## Al1 Hg1 In1 S4 (space group No. 82)
ML-r2SCAN+SOC results
spin-splitting energy ΔE (VB): 2.74 meV